Estimates for ideal, clean interfaces

Crystal & Theory & Remark & Work of separation [J/m²] \\
\hline
BeO (0001)B [P6$_{3}$mc]/MoTe$_{2}$ (0001) [P6$_{3}$/mmc] junction & ML-r²SCAN+rVV10 & - & 0.39 \\
NbB$_{2}$ (10-11) [P6/mmm]/Lu (10-10) [P6$_{3}$/mmc] junction & ML-r²SCAN+rVV10 & - & 3.42 \\
P-3m1 Ag2F(10-10) on I-42d CuGaTe2(110) & ML-r²SCAN+rVV10 & this method failed a lab check: work of separation & 1.09 \\
Cu (100) [Fm-3m]/MgAu (111) [Pm-3m] junction & ML-r²SCAN+rVV10 & - & 2.49 \\
V$_{3}$B$_{2}$ (110) [P4/mbm]/Ti$_{3}$AlC (110) [Pm-3m] junction & ML-r²SCAN+rVV10 & - & 5.53 \\
PaIr$_{3}$ (110) [Pm-3m]/Ca$_{3}$AsN (100) [Pnma] junction & ML-r²SCAN+rVV10 & this method failed a lab check: work of separation & 2.8 \\
interface between V (110) and Ta$_{3}$N$_{5}$ (110) & ML-r²SCAN+rVV10 & this method failed its lab check & 3.8 \\
I4/m Ti5Te4(100) on P4/mmm TiAl(110) & ML-r²SCAN+rVV10 & - & 1 \\
interface between Rh (111) and Ti$_{5}$Si$_{3}$ (10−10) & ML-r²SCAN+rVV10 & this method has passed no lab check, and failed one on pairs that react & 5.73 \\
W (100) [Im-3m]/Sb (0001) [R-3m] junction & ML-r²SCAN+rVV10 & - & 2.77 \\
LaPt$_{2}$ (100) [Fd-3m]/YSi$_{2}$ (101) [I4$_{1}$/amd] junction & ML-r²SCAN+rVV10 & - & 2.51 \\
P-31m Ta2N(0001) on Fm-3m BaO(100) & ML-r²SCAN+rVV10 & this method failed a lab check: work of separation & 1.61 \\
Pm-3m Ca3BiN(100) on P4/nmm LiOH(001) & ML-r²SCAN+rVV10 & - & 1.12 \\
Pbcm CaNb2O4(010) on P42/mmc PtS(110) & ML-r²SCAN+rVV10 & - & 1.79 \\
Ta$_{2}$AlC (0001) [P6$_{3}$/mmc]/SrGa$_{4}$ (101) [I4/mmm] junction & ML-r²SCAN+rVV10 & - & 3.56 \\
NbIr$_{3}$ (100) [Pm-3m]/SrS$_{2}$ (112) [I4/mcm] junction & ML-r²SCAN+rVV10 & this method failed a lab check: work of separation & 2.57 \\
Pm-3m LaB6(111) on Pmmn TaNi3(001) & ML-r²SCAN+rVV10 & - & 3.1 \\
Nb$_{3}$Te$_{4}$ (10-10) [P6$_{3}$/m]/LaMg (100) [Pm-3m] junction & ML-r²SCAN+rVV10 & - & 1.55 \\
RuAl(110) on BaSO4(100) (baryte structure) & ML-r²SCAN+rVV10 & this method failed a lab check: a work of adhesion's change between two substrates & 0.59 \\
PdSe$_{2}$ (001) [Pbca]/LaYO$_{3}$ (100) [Pnma] junction & ML-r²SCAN+rVV10 & - & 0.58 \\
YSe (100) [Fm-3m]/TiO (201) [C2/m] junction & ML-r²SCAN+rVV10 & - & 1.81 \\
Mn$_{2}$Au (110) [I4/mmm]/Pd$_{2}$Si (11-21) [P-62m] junction & ML-r²SCAN+rVV10 & - & 2.7 \\
I4/mmm Hf3Te2(001) on I-43d Sc4C3(100) & ML-r²SCAN+rVV10 & this method failed a lab check: work of separation & 1.21 \\
Zr$_{3}$Al$_{3}$C$_{5}$ (0001) [P6$_{3}$/mmc]/YGe$_{3}$ (010) [Cmcm] junction & ML-r²SCAN+rVV10 & - & 2.76 \\
Cmce Ga(001) on I-42d CuGaS2(110) & ML-r²SCAN+rVV10 & this method failed a lab check: work of separation & 0.64 \\
Ga$_{2}$O$_{3}$ (10-11) [R-3c]/Cs$_{2}$P$_{3}$ (001) [Fmmm] junction & ML-r²SCAN+rVV10 & - & 0.66 \\
Fm-3m Cu(111) on P63/mmc RhTe(10-11) & ML-r²SCAN+rVV10 & - & 2.26 \\
W (110) [Im-3m]/La$_{2}$O$_{2}$Te (103) [I4/mmm] junction & ML-r²SCAN+rVV10 & this method failed a lab check: work of separation & 1.53 \\
LiF (100) [Fm-3m]/PdSe$_{2}$ (001) [Pbca] junction & ML-r²SCAN+rVV10 & - & 0.26 \\
interface between Y (0001) and CaZrO$_{3}$ (001) & ML-r²SCAN+rVV10 & this method failed a lab check: a work of adhesion's change between two substrates & 1.79 \\
Pnma NiSi(111) on Cmcm ZrSi(001) & ML-r²SCAN+rVV10 & - & 3.53 \\
Y$_{2}$C (10-14) [R-3m]/Hf (0001) [P6$_{3}$/mmc] junction & ML-r²SCAN+rVV10 & - & 2.38 \\